Machine-learning estimates, not calculations

ML-predicted r2SCAN+rVV10 predicts that cubic Pt (110) grown on tetragonal Mo2N (100) has a work of separation of 4.05 J m⁻².
ML-predicted r2SCAN+rVV10 predicts that the TiN (001)/CeO2 (110) interface (remark: this method failed a lab check: a work of adhesion's change between two substrates) has a work of separation of 1.99 J m⁻².
ML-predicted r2SCAN+rVV10 predicts that cubic Na2S (110) grown on trigonal La2O2S (01-11) has a work of separation of 0.57 J m⁻².
ML-predicted r2SCAN+rVV10 gives cubic VIr3 (111) grown on trigonal PtTe2 (0001) a work of separation of 1.95 J m⁻².
ML-predicted r2SCAN+rVV10 gives cubic Yb (110) grown on cubic PdSb2 (110) a work of separation of 2.6 J m⁻².
ML-predicted r2SCAN+rVV10 gives cubic RuAl (100) grown on tetragonal Pr2O2Te (103) (remark: this method failed a lab check: work of separation) a work of separation of 2.55 J m⁻².
ML-predicted r2SCAN+rVV10 predicts that hexagonal Co (10-10) grown on tetragonal SrZnF4 (001) (remark: this method failed a lab check: work of separation) has a work of separation of 0.94 J m⁻².
ML-predicted r2SCAN+rVV10 gives HfO2 (001) (Pbca) grown on monoclinic InTaO4 (010) a work of separation of 2.43 J m⁻².
ML-predicted r2SCAN+rVV10 predicts that cubic PdCu3 (110) grown on orthorhombic FeAl6 (100) has a work of separation of 3.98 J m⁻².
ML-predicted r2SCAN+rVV10 gives F-43m HoAuSn(110) on P42/mnm SnO2(110) a work of separation of 2.29 J m⁻².
ML-predicted r2SCAN+rVV10 predicts that hexagonal Ru (10-11) grown on cubic Nb (111) has a work of separation of 5.01 J m⁻².
ML-predicted r2SCAN+rVV10 predicts that tetragonal TiAl3 (101) grown on hexagonal NbN (10-11) has a work of separation of 3.24 J m⁻².
ML-predicted r2SCAN+rVV10 predicts that the Sr (001)/C49-type TiSi2 (111) interface (remark: this method has passed no lab check, and failed one on pairs that react) has a work of separation of 1.69 J m⁻².
ML-predicted r2SCAN+rVV10 predicts that cubic Rh (110) grown on trigonal Ta2C (01-11) has a work of separation of 4.71 J m⁻².
ML-predicted r2SCAN+rVV10 predicts that orthorhombic W2C (010) grown on tetragonal Cu2ZnGeSe4 (101) (remark: this method failed a lab check: work of separation) has a work of separation of 2.71 J m⁻².
ML-predicted r2SCAN+rVV10 gives cubic Cu3Au (111) grown on trigonal NiTe2 (0001) a work of separation of 1.25 J m⁻².
ML-predicted r2SCAN+rVV10 predicts that hexagonal MgTe (10-10) grown on monoclinic SnNb2O6 (100) has a work of separation of 0.25 J m⁻².
ML-predicted r2SCAN+rVV10 gives cubic Au (110) grown on rhombohedral NaScO2 (10-14) (remark: this method failed a lab check: work of separation) a work of separation of 0.78 J m⁻².
ML-predicted r2SCAN+rVV10 predicts that cubic V (110) grown on tetragonal NbIr (100) has a work of separation of 5.74 J m⁻².
ML-predicted r2SCAN+rVV10 gives P63/mmc Co(0001) on R-3c Zr3O(0001) a work of separation of 4.72 J m⁻².
ML-predicted r2SCAN+rVV10 gives Au(111) on Nb2O5(100) (B-type pentoxide structure) (remark: this method failed a lab check: a work of adhesion's change between two substrates) a work of separation of 0.62 J m⁻².
ML-predicted r2SCAN+rVV10 predicts that tetragonal RuO2 (110) grown on cubic MgAg (110) has a work of separation of 2.76 J m⁻².
ML-predicted r2SCAN+rVV10 gives cubic Be2C (111) grown on cubic KMgH3 (110) a work of separation of 0.64 J m⁻².
ML-predicted r2SCAN+rVV10 gives hexagonal ZrNi3 (10-10) grown on tetragonal MgGeP2 (110) (remark: this method failed a lab check: work of separation) a work of separation of 3.09 J m⁻².
ML-predicted r2SCAN+rVV10 gives the Al3Sc (111)/YTaO4 (010) interface (remark: this method failed a lab check: a work of adhesion's change between two substrates) a work of separation of 0.97 J m⁻².
ML-predicted r2SCAN+rVV10 gives Im-3m Li(110) on I-42d CuBS2(101) (remark: this method failed a lab check: work of separation) a work of separation of 1.61 J m⁻².
ML-predicted r2SCAN+rVV10 predicts that hexagonal Hf (10-11) grown on tetragonal Y2BiO2 (101) has a work of separation of 2.4 J m⁻².
ML-predicted r2SCAN+rVV10 gives hexagonal MgB2 (10-11) grown on hexagonal Y5Si3 (10-10) a work of separation of 2.99 J m⁻².
ML-predicted r2SCAN+rVV10 predicts that hexagonal Ti (10-10) grown on cubic GaP (111)B (remark: this method failed a lab check: work of separation) has a work of separation of 3.62 J m⁻².
ML-predicted r2SCAN+rVV10 predicts that I4/mcm Hf2Si(001) on Pnma ZrPtGe(001) has a work of separation of 4.1 J m⁻².
ML-predicted r2SCAN+rVV10 gives cubic V (110) grown on hexagonal Sr (0001) a work of separation of 1.93 J m⁻².
ML-predicted r2SCAN+rVV10 predicts that tetragonal CuAl2 (101) grown on orthorhombic RuGa2 (111) (remark: this method failed a lab check: work of separation) has a work of separation of 2.98 J m⁻².